Properties predicted by machine learning for materials that may not exist (not calculations):

ML-r2SCAN predicts that the V_O⁰ defect in Si6MgO8 in No. 225 (oxygen-rich environment) has a formation enthalpy of 5.76 eV.
ML-r2SCAN gives the V_Ti⁰ defect in ZrTiO4 in No. 88 (titanium-rich environment) a formation enthalpy of 14.28 eV.
ML-r2SCAN predicts that a neutral B vacancy in MoB in P-6m2 (B-rich) has a formation enthalpy of 0.82 eV.
ML-r2SCAN predicts that the V_Nb⁰ defect in wolframite-type GaNbO4 (niobium-rich environment) has a formation enthalpy of 14.93 eV.
ML-r2SCAN gives the V_B⁰ defect in Dy2Ni3B6 in No. 65 (boron-rich environment) a formation enthalpy of 1.69 eV.
ML-r2SCAN predicts that the V_Cu⁰ defect in BaLi2Cu2HgGe2Se8 in No. 12 (copper-rich environment) has a formation enthalpy of 0.65 eV.
ML-r2SCAN predicts that the V_O⁰ defect in AgZn2(PO4)2 in No. 14 (oxygen-rich environment) has a formation enthalpy of 2.20 eV.
ML-r2SCAN gives the V_Se⁰ defect in Hf3ZrSe8 in No. 2 (selenium-rich environment) a formation enthalpy of 3.40 eV.